{"formula": "Sc3GaN2", "sg": "P63/mmc", "case": "(10-11) surface", "xc": "ML-DFT-r2SCAN", "E_vac − E_F [eV]": 3.23}